Source of all values: a machine-learned model estimating the named method's output, not calculations or measurements. Some random noise has been added.

With ML-HSE06 hybrid DFT, the interstitial trapping energy for the S_i defect bound to a cluster of one Ga substituted next to a vacancy in diamond cubic Si (Fd-3m) (remark: all defects neutral) is about 5.55 eV.
Applied to the Ni(Si)-Zr(Si) associate in zinc blende SiGe (alloy in an ordered configuration), ML-HSE06 hybrid DFT gives the binding energy (positive if they attract) (between neutral defects) as 1.1 eV.
We consider the silver-titanium pair (Ag_i–Ti_i) in silicon, for which the ML-HSE06 hybrid DFT complex binding energy (isolated defects minus complex) for neutral pair from neutral constituents is 0.7 eV.
For the defect in elemental silicon-I made by adding a single tantalum interstitial to a cluster of four B substituted next to a vacancy, the sequential binding energy (energy with which the preformed neutral cluster holds one further neutral interstitial) expected from ML-HSE06 hybrid DFT is about 4.5 eV.
